Approximate values from a learned model for possibly hypothetical materials (not calculations):

We ran ML-HSE06 + SOC on the Si0.75Ge0.125Sn0.125/AlAs1−xPx (x = 0.75) interface, (001) orientation, at the in-plane lattice constant of Ge (remark: this method failed a lab check) and found that its ΔEc (AlAs0.25P0.75 relative to Si0.75Ge0.125Sn0.125) is 0.0 eV.

When the In0.1875Al0.125Ga0.6875As0.1875P0.8125/InxAl1−xAs (x = 0.3125) interface, (001) orientation, at the in-plane lattice constant of GaAs is calculated with ML-HSE06 + SOC (remark: this method failed a lab check), the ΔEc (In0.3125Al0.6875As relative to In0.1875Al0.125Ga0.6875As0.1875P0.8125) is 0.0 eV.

When the AlAs1−xSbx (x = 0.8125)/AlSb interface, (001) orientation, at the in-plane lattice constant of Ge is calculated with ML-HSE06 + SOC (remark: this method failed a lab check), the ΔEc (AlSb relative to AlAs0.1875Sb0.8125) is 0.0 eV.

We ran ML-HSE06 + SOC on the Si1−xGex (x = 0.75)/Al0.1875Ga0.8125As0.5625P0.4375 interface, (001) orientation, at the in-plane lattice constant of Ge (remark: this method failed a lab check) and found that its ΔEc (Al0.1875Ga0.8125As0.5625P0.4375 relative to Si0.25Ge0.75) is 0.2 eV.